Formula & Symmetry & Functional & Resistivity at 300 K [μΩ cm] \\
\hline
Hf12Sc5Ti8Pt4N6 & Cmcm & ML-DFT-r2SCAN & 93 \\
Sn$_{3}$AuAs & No. 12 & ML-DFT-r2SCAN & 43 \\
SnBeZr & No. 194 & ML-DFT-r2SCAN & 19 \\
Au$_{2}$IrLi & No. 141 & ML-DFT-r2SCAN & 17 \\